| formula | theory | remark | reversible work per unit area to separate the interface into two free surfaces [J/m2] |
|---|---|---|---|
| Cd(0001) deposited on SiO2(100) (rutile structure) | ML-r²SCAN+rVV10 | this method failed a lab check | 0.30 |
| NiAl(110) deposited on MoO3(100) (molybdite type) | ML-r²SCAN+rVV10 | this method failed a lab check | 1.24 |
| CuZn(110) deposited on MgAl2O4(001) (spinel type) | ML-r²SCAN+rVV10 | this method failed a lab check | 0.58 |
| Rh(111) deposited on Nb-terminated NbB2(0001) (aluminium diboride type) | ML-r²SCAN+rVV10 | this method failed a lab check | 6.16 |
| Al(001) deposited on B-terminated TiB2(0001) (aluminium diboride type) | ML-r²SCAN+rVV10 | this method failed a lab check | 3.62 |
| Rh(001) on Li2SiO3(100) (lithium metasilicate structure) | ML-r²SCAN+rVV10 | this method failed a lab check | 0.76 |
| CuPd(110) deposited on Sr2TiO4(001) (K2NiF4 type) | ML-r²SCAN+rVV10 | this method failed a lab check | 1.11 |
| CoAl(110) on MgCO3(10−14) (calcite structure) | ML-r²SCAN+rVV10 | this method failed a lab check | 0.44 |
| Zr(0001) deposited on Ti-terminated Ti5Si3(10−11) (Mn5Si3 type) | ML-r²SCAN+rVV10 | this method failed a lab check | 3.64 |
| Pt(111) deposited on NiGe(111) (MnP type) | ML-r²SCAN+rVV10 | this method failed a lab check | 3.37 |
| Ni(111) deposited on TeO2(100) (paratellurite type) | ML-r²SCAN+rVV10 | this method failed a lab check | 1.02 |
| Li(110) on YOF(0001) (rhombohedral oxyfluoride structure) | ML-r²SCAN+rVV10 | this method failed a lab check | 0.43 |